A fitted model's guesses for real and hypothetical materials

orthorhombic Co₃O₃Se₈Y₄ [Cmmm, No. 65] by ML-PBEsol -> intrinsic resistivity at 300 K 88 μΩ-cm